Estimates for ideal, clean interfaces

| formula | functional | remark | result |
|---|---|---|---|
| orthorhombic VB (111)/orthorhombic CrB (010) stack | ML-predicted r2SCAN+rVV10 | - | interface separation energy 5.38 J/m^2 |
| hexagonal Mg (0001)/α-Li2O (111) stack | ML-predicted r2SCAN+rVV10 | this method failed a lab check: work of separation | interface separation energy 0.46 J/m^2 |
| I4/m Hf5Te4(110) on Pm-3m Cu3Au(110) | ML-predicted r2SCAN+rVV10 | - | interface separation energy 1.68 J/m^2 |
| tetragonal TaO2 (110)/cubic Cs2TeBr6 (100) stack | ML-predicted r2SCAN+rVV10 | this method failed a lab check: work of separation | interface separation energy 0.61 J/m^2 |
| Al (001) in contact with YAlO3 (100) | ML-predicted r2SCAN+rVV10 | this method failed a lab check: a work of adhesion's change between two substrates | work of interfacial separation per unit area 1.36 J/m^2 |
| AlB2-type YbSi2 (11-21)/chalcopyrite CuBS2 (110) stack | ML-predicted r2SCAN+rVV10 | this method failed a lab check: work of separation | interface separation energy 1.33 J/m^2 |
| hexagonal ZrB2 (10-11)/antifluorite K2S (110) stack | ML-predicted r2SCAN+rVV10 | this method failed a lab check: work of separation | interface separation energy 0.89 J/m^2 |
| tetragonal CuInSe2 (101)/trigonal BaMg2P2 (10-11) stack | ML-predicted r2SCAN+rVV10 | - | interface separation energy 0.76 J/m^2 |
| hexagonal Ta5N6 (0001)/cubic MgAu (110) stack | ML-predicted r2SCAN+rVV10 | - | interface separation energy 2.28 J/m^2 |
| sulvanite-type Cu3TaTe4 (100)/stannite-type Cu2CdGeTe4 (001) stack | ML-predicted r2SCAN+rVV10 | - | interface separation energy 0.79 J/m^2 |
| cubic SrTl (100)/cubic YIr2 (100) stack | ML-predicted r2SCAN+rVV10 | - | interface separation energy 2.42 J/m^2 |
| P-3m1 Ta2C(10-10) on I41/a HfGeO4(001) | ML-predicted r2SCAN+rVV10 | this method failed a lab check: work of separation | interface separation energy 3.07 J/m^2 |
| P6422 TaSi2(0001) on Fm-3m Pt(111) | ML-predicted r2SCAN+rVV10 | - | interface separation energy 5.43 J/m^2 |
| tetragonal Ti5Se4 (100)/hexagonal YSi2 (11-20) stack | ML-predicted r2SCAN+rVV10 | - | interface separation energy 0.69 J/m^2 |
| Cmcm TiSi2(021) on R3m InSe(0001) | ML-predicted r2SCAN+rVV10 | this method failed a lab check: work of separation | interface separation energy 0.27 J/m^2 |
| cubic BaSnO3 (110)/tetragonal MgSiAs2 (101) stack | ML-predicted r2SCAN+rVV10 | - | interface separation energy 1.48 J/m^2 |
| Pna21 BiInO3(010) on Fd-3m CoCr2O4(110) | ML-predicted r2SCAN+rVV10 | - | interface separation energy 2.32 J/m^2 |
| P6/mmm YbSi2(10-11) on Fm-3m Co2MnSi(110) | ML-predicted r2SCAN+rVV10 | - | interface separation energy 3.06 J/m^2 |
| cubic ZrOS (100)/cubic Ba2MgWO6 (100) stack | ML-predicted r2SCAN+rVV10 | - | interface separation energy 2.31 J/m^2 |
| hexagonal TaSi2 (10-11)/cubic Li2Te (111) stack | ML-predicted r2SCAN+rVV10 | this method failed a lab check: work of separation | interface separation energy 0.67 J/m^2 |
| orthorhombic CaSnO3 (010)/tetragonal ZnSnP2 (100) stack | ML-predicted r2SCAN+rVV10 | - | interface separation energy 1.01 J/m^2 |
| L12 ScRh3 (100)/trigonal BaSb2O6 (10-12) stack | ML-predicted r2SCAN+rVV10 | this method failed a lab check: work of separation | interface separation energy 2.41 J/m^2 |
| rhombohedral Bi (01-12)/CsCl-type VTc (100) stack | ML-predicted r2SCAN+rVV10 | - | interface separation energy 3.05 J/m^2 |
| 1T-PtTe2 (0001)/hexagonal NiSb (10-11) stack | ML-predicted r2SCAN+rVV10 | - | interface separation energy 1.29 J/m^2 |
| Fm-3m Mg2Si(110) on Pmn21 Ag3PS4(100) | ML-predicted r2SCAN+rVV10 | - | interface separation energy 1.22 J/m^2 |
| Li (110) in contact with Nb2O5 (100) | ML-predicted r2SCAN+rVV10 | this method failed a lab check: a work of adhesion's change between two substrates | work of interfacial separation per unit area 2.26 J/m^2 |
| orthorhombic CoGe2 (110)/cubic BaSnO3 (100) stack | ML-predicted r2SCAN+rVV10 | this method failed a lab check: work of separation | interface separation energy 1.63 J/m^2 |
| Fm-3m Al(100) on Cmcm ScSi(010) | ML-predicted r2SCAN+rVV10 | - | interface separation energy 1.85 J/m^2 |
| hexagonal CuS (0001)/tetragonal CuGaS2 (101) stack | ML-predicted r2SCAN+rVV10 | this method failed a lab check: work of separation | interface separation energy 0.99 J/m^2 |
| hexagonal MoP (10-11)/NaCl-type TbAs (100) stack | ML-predicted r2SCAN+rVV10 | - | interface separation energy 2.16 J/m^2 |
| face-centered cubic Pt (110)/monoclinic V2O5 (001) stack | ML-predicted r2SCAN+rVV10 | this method failed a lab check: work of separation | interface separation energy 0.96 J/m^2 |
| cubic TiC (100)/trigonal CaO2H2 (0001) stack | ML-predicted r2SCAN+rVV10 | this method failed a lab check: work of separation | interface separation energy 0.58 J/m^2 |